formula; space group; case; method; remark; result
Cl6FeKU; P-31c, #163; -; ML-r2SCAN+U; -; electron band mass 21 m_e
laurionite-type BaHIO; -; N incorporated on the O sublattice; ML-r2SCAN+rVV10 with HSE06 band edges; further charges may be stable; (0/+1) level relative to the valence band maximum 1.7 eV
Co2NV4; Fd-3m, #227; -; ML-r2SCAN; -; predicted band-gap energy 0.0 eV
glassy Si35.6O50.9N13.5; -; -; ML-r2SCAN+rVV10; a learned potential made the glass; E 101 GPa
Be12GeSe10Te4; Pmm2, #25; at 300 kelvin; ML-r2SCAN+rVV10; -; lattice thermal conductivity without isotope scattering 36 W/m·K
cesium germanium iodide (11-20)/germanium(110); -; -; ML-r2SCAN+rVV10; this method failed a lab check; work of separation 0.5 J/m^2
amorphous silicon tantalum yttrium oxynitride (Si₀.₅₄Ta₀.₃₃Y₀.₁₃O₁.₅₈N₀.₃₄₇); -; -; ML-HSE06; a learned potential made the glass; predicted bandgap energy with band tails included 3.9 eV
YLa2; C2/m; -; ML-r2SCAN; -; predicted band-gap energy 0.0 eV
glassy germanium-arsenic-tellurium-selenium (27 at.% Ge, 16 at.% As, 12 at.% Te and 45 at.% Se); -; -; ML-r2SCAN+D3; a learned potential made the glass; ΔEf -0.1 eV atom⁻¹
O6Sr2TeZn; P4332, #212; -; ML-r2SCAN; -; formation energy -2.2 eV atom⁻¹
CuGaO2; I-42d; (102) surface; ML-r2SCAN; -; surface energy 0.9 J/m^2
La2Mg4RuCu; Amm2; -; ML-r2SCAN; -; plasma frequency 2.9 eV
PtAl/a-Al2O3 stack; -; -; ML-r2SCAN; "a learned potential made the glass; this method failed a lab check"; gate electrode EWF 4.3 eV
Co21In2Si9Ti12; Fm-3m, #225; -; ML-r2SCAN; -; bulk modulus K 204 GPa
As4CdGa4Se; R3m, #160; In incorporated on the Cd sublattice; ML-HSE06; further charges may be stable; (0/+1) level relative to the valence band maximum 1.1 eV
hafnium dihydride (112) contact to beryllium oxide (11-20); -; -; ML-r2SCAN+rVV10 with HSE06 band edges; this method failed a lab check; Schottky barrier height for electrons 4.3 eV
solid solution of yttrium in copper at a temperature of 700 K; -; -; ML-r2SCAN; -; free energy of grain boundary segregation -1.4 eV
Ta3V/a-SiO2 stack; -; -; ML-r2SCAN; a learned potential made the glass; work per unit area to separate the interface without relaxation 2.5 J/m^2
H8Ho3LuN7Rb; P-1, #2; -; ML-HSE06; 4f levels left out; predicted band-gap energy 3.4 eV
glassy Si-Ta-La-O (cation ratio Si:Ta:La = 56:22:22); -; -; an ML model of a learned potential; -; dens. 4.4 g/cc
BiCs2Li; R3c, #161; -; ML-r2SCAN+rVV10; -; hole eff. mass 2.8 m_e
CaLi2O4Ti; P3121, #152; -; ML-r2SCAN and HSE06; -; high-frequency dielectric constant 3.1
Y3W/a-Al2O3 stack, with 7 O/nm² at the interface; -; -; ML-r2SCAN; a learned potential made the glass; work per unit area to separate the interface without relaxation 2.8 J/m^2
glassy SiC0.283N0.383 (2.466 g/cm3); -; -; ML-r2SCAN+rVV10; a learned potential made the glass; E 167 GPa
glassy Zr/Zn-doped Ga2O3 (12 cation % Zr and 11 cation % Zn); -; -; ML-r2SCAN+rVV10; a learned potential made the glass; dens. 5.3 g/cc
Fe4CoNi; C2/m; -; ML-r2SCAN; -; room-temperature resistivity 4.3 micro-ohm cm
Cu6AuF12; R-3; (0001) surface; ML-r2SCAN; -; DFT-r2SCAN NH3 adsorption energy -1.0 eV
Ba2O3Sr; P-3m1, #164; -; ML-r2SCAN; -; high-frequency dielectric constant 3.8
CuHgFeS3; C2; (11-1) surface; ML-r2SCAN+rVV10; -; valence band maximum below the vacuum level 5.6 eV
CuHo2O14S2Ti2; Amm2, #38; (111) slab, from the bulk band edges; ML-r2SCAN; 4f levels left out; valence band maximum below the vacuum level 7.0 eV
glassy Hf17.3La13.4Zr8.7O37.6N23; -; -; ML-r2SCAN+rVV10; a learned potential made the glass; E 115 GPa
In2O7Si2; C2/m, #12; In self-interstitial; ML-HSE06; further charges may be stable; (-1/0) level relative to the valence band maximum 4.7 eV